Approximate values from a learned model for real and hypothetical materials (not first-principles results)

At the ML-r2SCAN level, the a-ZrO₂/ZrCu interface (remark: a learned potential made the glass; this method failed a lab check) shows an effective work function (EWF) of 3.73 eV. At the ML-r²SCAN+rVV10 level, the potassium sodium aluminum arsenide K₂NaAlAs₂ (No. 72) shows a valence-band hole effective mass of 1.47 m0. According to ML-r2SCAN, amorphous 68.4SiO₂·18.4Y₂O₃·13.2Al₂O₃ (remark: a learned potential made the glass) has an estimated energy gap including band tails of 4.65 eV. According to ML-r2SCAN, a dilute Zn impurity in Cr (No. 229) has a solution energy E_sol (elemental solute reference) of 0.48 eV. At the ML model of the study of a defect (r²SCAN+rVV10, against HSE06's band edges, with one trapped carrier's self-interaction removed) level, a substitutional Rb impurity at the Ba site in Ba₄In₂Te₂Se₅ (No. 127) (remark: further charges may be stable) shows a mid-gap defect formation energy in the most favourable chemical-potential limit of -0.14 eV. At the ML-r2SCAN level, the Mn-W compound Mn₅W₈ (No. 160) shows an estimated energy band gap of 0.00 eV. According to ML-r²SCAN+rVV10 with HSE06 band edges, CdAs₂(100) with a Ba₂ZrO₄(001) overlayer has a valence band offset (Ba₂ZrO₄ relative to CdAs₂) of -1.96 eV. At the ML-r2SCAN level, the Ta-Os-Nd compound TaOsNd (No. 63) shows a bulk modulus B of 119 GPa. At the ML-r²SCAN with HSE06 band edges level, a substitutional Al impurity at the Y site in yttrium tantalum oxide YTaO₄ (No. 141) (remark: further charges may be stable) shows a charge-state transition level (0/−1) referenced to the VBM of 5.44 eV. At the ML-r²SCAN+rVV10 with HSE06 band edges level, P4/mmm CuAu(101) on Cmcm Sr2Ta2O7(010) (remark: this method failed a lab check) shows an electron injection barrier of 0.65 eV. At the ML-r²SCAN+rVV10 level, a dilute Rh impurity in Sb (No. 166) shows a solution energy E_sol (elemental solute reference) of 0.23 eV. At the ML-r²SCAN+U level, Rb₂SrLi₄Mn₂O₆F₃ (No. 2) shows a G of 34.3 GPa. At the ML-r²SCAN with HSE06 band edges level, AuPb3 on 3C-SiC(001) (remark: this method failed a lab check) shows an electron injection barrier of 0.47 eV. According to ML-r²SCAN+U, CaPb₂Ni₃Ge₃O₁₂ (No. 173) has an estimated energy band gap of 3.46 eV. At the ML-r²SCAN+rVV10 level, P6/mmm BaAg5(10-10) on I4/mmm BaO2(001) (remark: this method failed a lab check) shows an interface separation energy of 1.65 J m-2. According to ML-r2SCAN, the Sr-Li-Ca-Hg compound Sr₃Li₄Ca₂Hg₆ (No. 5) has an estimated energy band gap of 0.00 eV.